According to ML-DD-RSH-CAM, a native silicon interstitial in monoclinic Ga2Si5C2N6 (Cc) (remark: further charges may be stable) has an ε(+/0) − E_v of 3.72 eV.

At the ML-r2SCAN level, the ScPt3/InAs(100) contact shows an interface energy of 0.73 J m⁻².

According to ML-r2SCAN, a neutral vacant tin site in hexagonal SnMgYb (P63mc) (Sn-rich) has a formation energy of 3.14 eV.

At the ML-r²SCAN+rVV10 with HSE06 band edges level, Tc on Sb's site in CuSbSe2 (Pnma) (remark: further charges may be stable) shows an ε(+/0) − E_v of 0.19 eV.

At the ML-r²SCAN+rVV10 level, orthorhombic Ag2SiTeS2 (Imm2) shows an E_form of -0.30 eV/atom.

According to ML-r²SCAN+rVV10 with HSE06 band edges, cubic NbC(100) on top of monoclinic MgGeO3(110) (remark: this method failed a lab check) has a barrier height Φ_Bn of 0.30 eV.

At the ML-r²SCAN+rVV10 level, amorphous Al75Ca14Zn11 oxide (remark: a learned potential made the glass) shows a density (d) of 3.26 g/cm³.

According to ML-r²SCAN+rVV10 with HSE06 band edges, trigonal Ta2C(0001) on top of orthorhombic ScAlN2(010) [wurtzite (10-10)] (remark: this method failed a lab check) has a barrier height Φ_Bn of 1.58 eV.

According to ML-HSE06 + spin-orbit coupling, GaSb/In0.375Ga0.625As0.5625Sb0.4375 on GaSb(110) (remark: this method failed a lab check) has a valence band offset of GaSb with respect to In0.375Ga0.625As0.5625Sb0.4375 of 0.23 eV.

At the ML-r²SCAN and r²SCAN+rVV10 level, K2TiSn3F12 (P212121) shows a static ε_r of 13.3.

According to ML-r2SCAN, triclinic AgInZn2Tm10S23 (P1) (remark: without LO-TO splitting) has a highest phonon wavenumber at q = 0 (without LO–TO splitting) of 421 1/cm.

According to ML-r²SCAN with HSE06's shift, amorphous Si0.73B0.27O0.384N0.987 (remark: a learned potential made the glass; this method failed a lab check) has an estimated Tauc optical gap of 4.64 eV.